Calculated results with some random noise added

formula  system  theory  remark  fixed-charge binding energy (q = +2) [eV]
polar orthorhombic HfO2  H interstitial adjacent to the Sr_Hf substitutional defect  approximate HSE06  the host may rearrange around Sr_Hf–H_i(+2); the host may rearrange around Sr_Hf(+1)  0.38